Estimates for ideal, clean interfaces

## W(110) on PdSi(011) (MnP structure)
ML-estimated r2SCAN+rVV10 results
remark: this method has passed no lab check, and failed one on pairs that react
interfacial cleavage energy: 3.83 J/m²

## Pm-3m BaZrO3(110) on Aea2 Si2CN4(100)
ML-estimated r2SCAN+rVV10 results
work of separation (WoS): 1.67 J/m²